Machine-learning estimates, not calculations

* SrRuO3(100)/MnTiO3(01-12): surrogate r²SCAN+rVV10 (remark: this method failed a lab check: work of separation) work of separation 1.58 J/m²
* P63/mmc La(0001) on Cmcm Nb2B3(111): surrogate r²SCAN+rVV10 work of separation 3.05 J/m²
* Pb(111)/LaYO3(110): surrogate r²SCAN+rVV10 (remark: this method failed a lab check: work of separation) work of separation 0.69 J/m²
* RbTmO2(0001)/Sr4As2O(001): surrogate r²SCAN+rVV10 work of separation 0.27 J/m²
* Sn(101)/Ca2Sn(100): surrogate r²SCAN+rVV10 (remark: this method failed a lab check: work of separation) work of separation 1.32 J/m²
* TiAlN2(001) [rock salt (100)]/LaYO3(001): surrogate r²SCAN+rVV10 (remark: this method failed a lab check: work of separation) work of separation 2.04 J/m²
* RuO2(100)/Y3Ge4(001): surrogate r²SCAN+rVV10 work of separation 3.12 J/m²
* Fm-3m Pt(100) on Fm-3m HfC(100): surrogate r²SCAN+rVV10 work of separation 4.01 J/m²
* Al(111)/Pd16S7(110): surrogate r²SCAN+rVV10 work of separation 3.31 J/m²
* Ti4O5(001)/AuZn(110): surrogate r²SCAN+rVV10 work of separation 2.11 J/m²
* Pbcn W2C(101) on Pnnm OsP2(010): surrogate r²SCAN+rVV10 (remark: this method failed a lab check: work of separation) work of separation 3.36 J/m²
* Sn(110)/PaAs(100): surrogate r²SCAN+rVV10 work of separation 1.36 J/m²
* LaMg(100)/TiTc(110): surrogate r²SCAN+rVV10 work of separation 2.67 J/m²
* Ag(110)/Cs(100): surrogate r²SCAN+rVV10 work of separation 0.93 J/m²
* P63/mmc Mo2GaC(0001) on R-3c LaAlO3(11-20): surrogate r²SCAN+rVV10 (remark: this method failed a lab check: work of separation) work of separation 2.06 J/m²
* I41/a SrMoO4(101) on Pnma MgB4(001): surrogate r²SCAN+rVV10 work of separation 0.77 J/m²
* P21/c XeF4(10-2) on I4/mmm Ba3In2O6(001): surrogate r²SCAN+rVV10 work of separation 0.74 J/m²
* LaRu2(111)/NaBiO3(0001): surrogate r²SCAN+rVV10 (remark: this method failed a lab check: work of separation) work of separation 5 J/m²
* Sn(110)/As2S3(010): surrogate r²SCAN+rVV10 (remark: this method failed a lab check: work of separation) work of separation 0.35 J/m²
* LaSe(100)/RuO2(110): surrogate r²SCAN+rVV10 work of separation 3.44 J/m²
* Ir3Si4(100)/BaNbO3(100): surrogate r²SCAN+rVV10 work of separation 2.02 J/m²
* Ni3B(001)/In(001): surrogate r²SCAN+rVV10 work of separation 2.8 J/m²
* Cmcm BaZnOS(010) on F-43m AlSb(100): surrogate r²SCAN+rVV10 work of separation 0.77 J/m²
* WSi2(001)/ThNi2(10-11): surrogate r²SCAN+rVV10 work of separation 3.51 J/m²
* Pd5B2(100)/WP2(010): surrogate r²SCAN+rVV10 work of separation 2.64 J/m²
* P4/mmm BaNb4O6(001) on Fm-3m TaC(100): surrogate r²SCAN+rVV10 work of separation 1.22 J/m²
* TiN(001)/B-terminated ReB2(0001) interface: surrogate r²SCAN+rVV10 (remark: this method has passed no lab check, and failed one on pairs that react) work of separation 1.91 J/m²
* Sb(0001)/LaZn(110): surrogate r²SCAN+rVV10 work of separation 1.27 J/m²
* TiTc(111)/Na2O(111): surrogate r²SCAN+rVV10 (remark: this method failed a lab check: work of separation) work of separation 1.55 J/m²
* Cmcm V2B3(010) on Cmcm TlI(010): surrogate r²SCAN+rVV10 (remark: this method failed a lab check: work of separation) work of separation 1.21 J/m²
* P-3m1 CaMg2Bi2(10-11) on Fm-3m LiF(100): surrogate r²SCAN+rVV10 work of separation 0.43 J/m²
* Au(110)/GaAs(110): surrogate r²SCAN+rVV10 (remark: this method failed a lab check: work of separation) work of separation 1.35 J/m²